Surrogate-model predictions

{"formula": "β-Ga₂O₃", "case": "Ca_Ga–Nᵢ center", "xc": "ML-hybrid DFT (HSE06)", "binding energy (Ca_Ga⁻ + Nᵢ⁻ -> (Ca_Ga-Nᵢ)²⁻, positive if bound) [eV]": -0.1}
{"formula": "GaN", "case": "Br_N–Sc_Ga center", "xc": "estimated hybrid DFT (HSE06)", "binding energy (Br_N²⁺ + Sc_Ga⁰ -> (Br_N-Sc_Ga)²⁺, positive if bound) [eV]": 0.15}
{"formula": "low quartz (SiO₂)", "case": "C_Si–Y_Si center", "xc": "ML-hybrid DFT (HSE06)", "binding energy (C_Si⁰ + Y_Si⁺ -> (C_Si-Y_Si)⁺, positive if bound) [eV]": 1.72}
{"formula": "monoclinic HfO₂", "sg": "#14", "case": "P_O–Oᵢ center", "xc": "surrogate hybrid DFT (HSE06)", "binding energy (P_O⁻ + Oᵢ²⁻ -> (P_O-Oᵢ)³⁻, positive if bound) [eV]": 0.08}
{"formula": "AlN", "case": "Mn_Al–Zn_Al center", "xc": "ML-predicted hybrid DFT (HSE06)", "binding energy (Mn_Al⁰ + Zn_Al⁻ -> (Mn_Al-Zn_Al)⁻, positive if bound) [eV]": 0.19}
{"formula": "alpha-Al₂O₃", "sg": "#167", "case": "B_Al–V_Al center", "xc": "surrogate hybrid DFT (HSE06)", "binding energy (B_Al⁺ + V_Al²⁺ -> (B_Al-V_Al)³⁺, positive if bound) [eV]": 0.38}
{"formula": "ZrHfO₄", "sg": "#7", "case": "Ca_Zr–V_Hf center, ordered alloy structure", "xc": "ML-hybrid DFT (HSE06)", "binding energy (Ca_Zr²⁻ + V_Hf⁰ -> (Ca_Zr-V_Hf)²⁻, positive if bound) [eV]": 0.82}
{"formula": "rutile GeO₂", "case": "Nb_Ge–Coᵢ center", "xc": "ML-estimated hybrid DFT (HSE06)", "binding energy (Nb_Ge⁺ + Coᵢ²⁺ -> (Nb_Ge-Coᵢ)³⁺, positive if bound) [eV]": -0.71}